Output of a DFT surrogate for possibly hypothetical materials (not first-principles results):

ML-r2SCAN meta-GGA gives PtGa3 (space group Pm-3m) a shear modulus G of 18.5 GPa.
ML-r2SCAN meta-GGA predicts that NaZr4C2O4 (space group P2/m) has a shear modulus G of 62 GPa.